trigonal MgCl2 (0001) with a MAX-phase Ti2AlN (0001) overlayer was studied in ML-r²SCAN+rVV10 with HSE06 band edges (remark: this method failed a lab check), where its E_F − E_v at the interface equals 5.4 eV.